Surrogate-model predictions for materials that may not exist

Crystal	Space group	Theory	Result
Mg8AlGa3Ag12	Cmmm	ML-DFT (r2SCAN)	plasma energy ħω_p 6.59 eV
In2CoPt3Mg4	P-4m2	ML-DFT (r2SCAN)	plasma energy ħω_p 4.19 eV
La2Ag2Zn	Immm	ML-DFT (r2SCAN)	plasma energy ħω_p 3.57 eV
LaRh3P2	P63/mmc	ML-DFT (r2SCAN)	plasma energy ħω_p 3.71 eV
Sc3Au3Cu2	Immm	ML-DFT (r2SCAN)	plasma energy ħω_p 4.17 eV
Lu5Al3	P63/mcm	ML-DFT (r2SCAN)	plasma energy ħω_p 2.06 eV
PtNi4In3	P4/mmm	ML-DFT (r2SCAN)	plasma energy ħω_p 4.94 eV
Cu4CrCo10Ge5	R-3m	ML-DFT (r2SCAN)	plasma energy ħω_p 3.17 eV
La15Mg4In	P4/mmm	ML-DFT (r2SCAN)	plasma energy ħω_p 2.74 eV
Sc5ZrIn3	P63/mcm	ML-DFT (r2SCAN)	plasma energy ħω_p 2.08 eV
In5AlO4	Cmcm	ML-DFT (r2SCAN)	plasma energy ħω_p 3.37 eV
Ca2AuRh	P21/m	ML-DFT (r2SCAN)	plasma energy ħω_p 2.26 eV
Al2GaSnPd2Ru2	P31m	ML-DFT (r2SCAN)	plasma energy ħω_p 4.77 eV
Y2Cr4Al3C3	C2/c	ML-DFT (r2SCAN)	plasma energy ħω_p 1.35 eV
Ba6IrPt2Au	R3	ML-DFT (r2SCAN)	plasma energy ħω_p 1.93 eV
Ti6CrSb2	P-62m	ML-DFT (r2SCAN)	plasma energy ħω_p 1.79 eV
Ba2AgPt4Ga3	P-4m2	ML-DFT (r2SCAN)	plasma energy ħω_p 4.14 eV
Ag4Ir3H	P63/mmc	ML-r²SCAN+rVV10, from the Fermi surface	⟨ħω_p⟩ 5.90 eV
Mo5Ge3N	P63/mcm	ML-DFT (r2SCAN)	plasma energy ħω_p 3.17 eV
BaPt3Ag	I4mm	ML-DFT (r2SCAN)	plasma energy ħω_p 3.40 eV
BaLa8AgBi8Rh6	Cm	ML-DFT (r2SCAN)	plasma energy ħω_p 1.65 eV
Ni6RuPt5	R32	ML-DFT (r2SCAN)	plasma energy ħω_p 4.54 eV
CaIrInBi	Amm2	ML-DFT (r2SCAN)	plasma energy ħω_p 3.59 eV
ZrMn4Au	F-43m	ML-DFT (r2SCAN)	plasma energy ħω_p 2.00 eV